Estimates, from a fitted model

For each compound: ML-estimated compressional wave velocity [m/s]; ML-estimated fusion temperature [kelvin]
Fe₃Co₂Se₄ 4000 1151
Ba0.92Ni4Sb5.5Sn6.5 4300 1072
ZnTiNi2Ge2 5553 1326
CuLaTe₂ 3600 1530
V₄Si₃O₁₆ 6194 1067
Li3ScSnO5 6773 1860
Ti₂InNi₂N 6079 1561
Zr₂Ni₀.₉₇Co₀.₀₃ 4400 1379